Approximate values from a learned model for known or invented materials (not first-principles results).

ML-r²SCAN predicts that La3SiN4 (space group No. 65) has an E_f of -1.39 eV/atom.
an ML model of a learned potential predicts that amorphous As83Al17 oxide has a mass density (ρ) of 3.36 g/cm^3.